These calculated values have been blurred a little, so none is exact

hafnon, HfSiO4, Al on Si's site next to La on Hf's site by approximate HSE06 (remark: Al_Si–La_Hf can rearrange into a lower defect) → transition level below conduction band (0/-1) 7.05 eV
Hf0.5Zr0.5O2 in hafnia's polar orthorhombic form, with Hf and Zr in alternate (001) planes, nearest-neighbour configuration of La substituting for Zr and the Ta-on-Hf substitution by approximate HSE06 → E_C − ε(+1/0) 4.86 eV
quartz-type GeO2, V_O defect with the V_O defect as its nearest neighbour by approximate HSE06 (remark: v_O–v_O(+2) may not be converged) → depth of the +2/0 level below the CBM 3.04 eV
crystalline InGaZnO4, with Ga and Zn ordered in rows, N_O-V_Zn complex by approximate HSE06 (remark: N_O–v_Zn(+2) can rearrange into a lower defect; the host may rearrange around N_O–v_Zn(+2); the host may rearrange around N_O–v_Zn(+1); N_O–v_Zn can rearrange into a lower defect) → E_C − ε(+2/+1) 0.46 eV
4H-SiC, P on C's site next to interstitial C by approximate HSE06 (remark: P_C–C_i(0) is lower with its parts further apart) → +1/0 transition level relative to the CBM (downward) 0.88 eV
α-Al2O3, Ca_Al-Ge_Al complex by approximate HSE06 (remark: some electrons of Ca_Al–Ge_Al(-3) may be the host's own; some electrons of Ca_Al–Ge_Al(-4) may be the host's own) → energy of the -3/-4 transition below the conduction band bottom -0.27 eV
alpha-quartz SiO2 (P3221), C on O's site next to Zr on Si's site by approximate HSE06 (remark: C_O–Zr_Si(-1) has rearranged away from the named sites) → ε(0/-1) measured down from the conduction band edge 4.29 eV